Predictions of a model fitted to DFT for real and hypothetical materials (not simulated directly)

crystal, space group, functional, estimated band gap [eV]
BaBiF5, C2/c, ML-DD-r²SCANH with spin-orbit coupling, 7.6
CdS6Ti3, R-3, ML-hybrid DFT (HSE06), 0.0
Rb4HBr2F, P2/m, ML-hybrid DFT (HSE06), 4.7
ClHOSn, P-1, ML-GW (G₀W₀@r²SCAN), 4.4